formula, method, remark, interfacial cleavage energy [J/m2]
Co(0001) on MoSi2(001) (molybdenum disilicide structure), ML-r2SCAN+rVV10, this method failed a lab check, 4.12
Cd(0001) on HfC(110) (rock salt structure), ML-r2SCAN+rVV10, this method failed a lab check, 2.47
TiN(001) coating on MoSi2(101), ML-r2SCAN+rVV10, this method failed a lab check, 1.85
TiAl(101) coating on Nb2C(0001), ML-r2SCAN+rVV10, this method failed a lab check, 4.38